Properties predicted by machine learning for real and hypothetical materials (not simulated directly).

orthorhombic Ba5Ga6O14 [Cmc2_1], (110) surface by ML-r2SCAN -> ionization potential 4.80 eV